Rough figures, taken from calculations and perturbed at random

Within approximate DFT-HSE06, Al on Hf's site next to C on O's site in HfZrO4 in Pc (an ordered alloy) (remark: the host may rearrange around Al_Hf–C_O(+5); Al_Hf–C_O(+5) may not be converged) is found to have a transition level below conduction band (+5/+3) of 2.8 eV.